Estimates, from a fitted model

# ML-estimated band gap [eV]; ML-estimated thermal conductivity [W/(m K)]; ML-estimated bulk modulus B [GPa]
Ag3Y2CsSe5 1.8, 0.61, 43.8
CaTbSbO 1.4, 2.38, 70
Cu3NdO4 1.1, 3.57, 121
CsCu4B3O9 2.3, 3.21, 48.0
GeS0.8O0.2 1.7, 1.38, 32.0
RbIF2 3.0, 0.96, 17.5
K3BiS2.82O0.18 2.2, 0.75, 17.9
TbFe0.95Ga0.05O3 2.1, 4.63, 186
Ba3Te4 1.2, 0.81, 29.6
RbPb0.1Si0.9 1.4, 0.64, 15.7
Be0.02Ba0.98H2 (Pnma) 3.6, 2.73, 29.5
TlGaP2Se6 2.1, 0.79, 23.6
Ag1.84Rb0.16CrO4 1.7, 0.83, 47.6
NiCs6S4 1.6, 0.58, 17.3
LiGa0.78In0.22Te2 1.9, 2.75, 30.4
As4N7 2.6, 21.3, 55